Estimates, from a fitted model

For each compound: ML-estimated bandgap [electronvolts]; ML-estimated volume per atom [Å³]; ML-estimated thermal expansion coefficient [10⁻⁶/K]; ML-estimated bulk modulus B [GPa]
In4ZnSe7 | 1.8, 27, 10, 37
CsZnAgSe3 | 1.5, 30, 24, 22
CaC1.9Se0.1 | 2.6, 16.1, 15, 62
BiSBr0.91Cl0.09 | 1.9, 27, 22, 27
Cs3Ho3In2HgS10 | 2.9, 28, 16, 33
Li2In2Si0.8S6O0.2 | 3.5, 22, 11, 34
BiIO3W | 1.6, 19.1, 15, 53
LiCaAs (Pnma) | 1.8, 21, 17, 46
As0.9N0.1 | 0.9, 22, 17, 39
K4HfPbO5 | 3.3, 19.3, 21, 41
MgSiAg2S4 | 3.3, 21, 6.8, 62
Nd0.03Al1.97O3 | 8.3, 8.9, 6.5, 230
Be3LaAs3 | 0.31, 17.5, 11, 80
La3Mg2Sb2.95As0.05O14 | 4.3, 12.8, 9, 150
Sb2Te5 | 0.48, 33, 17, 26
K0.25Cs0.75I | 5.8, 47, 48, 12
N4Sb2I3 | 2.2, 27, 24, 15
Cu2V3S4 | 0.60, 15.2, 12, 90
CuIn0.34Al0.66S2 | 2.5, 19.4, 8, 80
Zn0.97Sb2Cd0.03Te4 | 0.55, 31, 17, 30
Rb4Hf3Se14 | 1.9, 30, 24, 23
Sr4Ga5CsSe12 | 2.6, 28, 14, 30
La0.4Pr0.6PSe3 | 1.8, 26, 13, 47
Ce0.2Ge3Bi1.8Te6 | 0.31, 30, 17, 36